Surrogate-model predictions

Within ML-estimated r2SCAN+rVV10, the CoB(110) [Pnma]/ZrW$_{2}$(100) [Fd-3m] interface is found to have a work per unit area to separate the interface into two free surfaces of 5.4 J/m^2.
Within ML-estimated r2SCAN+rVV10, the Hf$_{5}$Te$_{4}$(110) [I4/m]/Nb$_{3}$Si$_{2}$(111) [P4/mbm] interface is found to have a work per unit area to separate the interface into two free surfaces of 2.3 J/m^2.
the ZnSe(110) [F-43m]/BiOBr(001) [P4/nmm] interface was studied in ML-estimated r2SCAN+rVV10, where its work per unit area to separate the interface into two free surfaces equals 0.2 J/m^2.
the CdGeAs$_{2}$(100) [I-42d]/CuAlO$_{2}$(10-10) [P6$_{3}$/mmc] interface was studied in ML-estimated r2SCAN+rVV10, where its work per unit area to separate the interface into two free surfaces equals 0.8 J/m^2.
Within ML-estimated r2SCAN+rVV10, the HoHg(111) [Pm-3m]/CoGa$_{3}$(001) [P4$_{2}$/mnm] interface is found to have a work per unit area to separate the interface into two free surfaces of 2.8 J/m^2.
Within ML-estimated r2SCAN+rVV10, the Nb$_{4}$O$_{5}$(100) [P4$_{2}$/nmc]/ZrO$_{2}$(111) [Fm-3m] interface (remark: this method failed a lab check: work of separation) is found to have a work per unit area to separate the interface into two free surfaces of 1.8 J/m^2.
Within ML-estimated r2SCAN+rVV10, the TaNi$_{2}$(112) [I4/mmm]/Ni(100) [Fm-3m] interface is found to have a work per unit area to separate the interface into two free surfaces of 4.7 J/m^2.
Within ML-estimated r2SCAN+rVV10, Pt(001)/LiF(110) (remark: this method failed a lab check: a work of adhesion's change between two substrates) is found to have a reversible work per unit area to separate the interface into two free surfaces of 0.6 J/m^2.